Read every value below as a machine-learned estimate of what the stated method would give, not as a calculation or measurement. Some random noise has been added.

If ML-predicted HSE06 is used for a vacancy decorated with four In on adjacent substitutional sites in germanium with the Ni_i defect attached (remark: all defects neutral), the resulting incremental interstitial binding energy is 1.1 eV.
Result for a complex of Ba on the Zn sublattice and Te on the S sublattice at nearest-neighbour separation in ZnS, ML-predicted HSE06 level, pairing energy (isolated neutral defects minus neutral pair, positive if bound): 0.05 eV.
For the neutral-pair binding energy (positive when the pair is more stable than its separate neutral parts) of substitutional Si on the Sn site with Br occupying one O site as its nearest neighbour in litharge-type SnO, ML-predicted HSE06 yields 1.0 eV.
For a system consisting of Ba at a site normally held by Cd and the Pd_i defect in adjacent positions in the CdTe lattice (remark: all defects neutral), the ML-predicted HSE06 pair binding energy is 0.6 eV.
The ML-predicted HSE06 functional places the binding energy (energy released when two neutral defects form a neutral pair) for a pair of adjacent defects in germanium comprising Cd substituting for Ge and a substitutional Re atom at -0.1 eV.
